Approximate values from a learned model for known or invented materials (not simulated directly)

Crystal, Theory, Minimum interfacial distance [angstrom]
Pb (100) [Fm-3m] deposited on LiF (100) [Fm-3m], ML-r²SCAN+rVV10, 3.30